Estimated by a model fitted to DFT

compound & case & theory & migration barrier [eV] \\
\hline
zinc-blende BAs & interstitial Pt atom carrying total charge +2 & ML-estimated r2SCAN & 1.8 \\